We used a machine-learned model to estimate what the named method would give for every value below; these are not calculations or measurements. Some random noise has been added.

System: YOF (0001) (rhombohedral oxyfluoride type) coated with Cu (001), with an amount of B equivalent to 2/3 ML at the boundary (remark: this method failed a lab check: a work of adhesion's change between two substrates); functional: ML-estimated r2SCAN+rVV10; relaxed interfacial work of separation: 0.4 J m⁻².
The segregation energy per atom (most stable interface position minus a position inside the semiconductor) obtained with ML-estimated DFT (r2SCAN) for an extra Ta atom between lattice sites at an interface site in the YB₁₂/Si (110) stack (remark: an idealized interface) is -2.18 eV.
Note on the yttrium-gold pair (Y_Si–Au_Si) in zinc-blende SiGe (modeled as an ordered alloy): binding energy (positive if they attract) (between neutral defects) with ML-estimated hybrid DFT (HSE06) is 0.7 eV.
For the E_bind (isolated defects minus complex) for neutral pair from neutral constituents for the aluminum-chlorine pair (Al_i–Cl_Si) in Si-I, the ML-estimated hybrid DFT (HSE06) value is 3.1 eV.
